A fitted model's guesses for materials that may not exist (not simulated directly)

Formula	Symmetry	Method	Remark	Result
Cu₃SiCl₂F₆	C2/m	ML-r²SCAN	-	predicted bandgap 0.00 eV
Au(100) [Fm-3m] on top of FeSe₂(010) [Pnnm], lattice match 3	-	ML-r2SCAN+rVV10	this method failed a lab check	ideal work of separation (W_sep) 1.32 J m-2
AlV₃O₉	P-1	ML-r2SCAN+U	-	elastic shear modulus 35.7 GPa
AlInN₂(100) [Pmc2₁] [wurtzite (11-20)] on top of Si₃Ge(110) [P-4m2] [diamond structure (100)]	-	ML-r2SCAN+rVV10	this method failed a lab check	ideal work of separation (W_sep) 2.44 J m-2
Sc₂Co₆NiSi₃	P-3m1	ML-r²SCAN	-	bulk elastic modulus 167 GPa
SrNiAl₉	P6₃/mmc	ML-r²SCAN	-	predicted bandgap 0.00 eV
BaZrO₃(110) [Pm-3m] grown on Ge(111) [Fd-3m], lattice match 2	-	ML-r2SCAN+rVV10 with HSE06 band edges	-	valence band step from Ge to BaZrO₃ -3.86 eV
Ni₃Ga₂Sn₄	Cmcm	ML-r²SCAN	-	elastic shear modulus 45.9 GPa